Estimates for ideal, clean interfaces

ML-predicted r2SCAN+rVV10 run on Pm-3m LaPb3(110) on P6/mmm LaCu2(10-11) finished: work of separation = 1.62 J/m²